Properties predicted by machine learning (not calculations).

[ML-r²SCAN] In24Sn5 in I4/m: unscreened plasma frequency = 6.56 eV
[ML-r²SCAN] AlAu4Pt in C2/m: unscreened plasma frequency = 6.64 eV
[ML-r2SCAN, from the Fermi surface] Cs7GaBi2 in Immm: ⟨ω_p⟩ = 1.07 eV
[ML-r²SCAN] Lu5Si6Ir3Pd4Rh3 in Immm: unscreened plasma frequency = 2.71 eV
[ML-r²SCAN] Ti3TaRu2 in P4/mmm: unscreened plasma frequency = 4.63 eV
[ML-r²SCAN] NCuGe in Cmcm: unscreened plasma frequency = 2.65 eV
[ML-r2SCAN+rVV10] Y6Sn2TeSe3 in C2/m: unscreened plasma frequency = 3.42 eV
[ML-r²SCAN] NiAgSi in R-3m: unscreened plasma frequency = 5.85 eV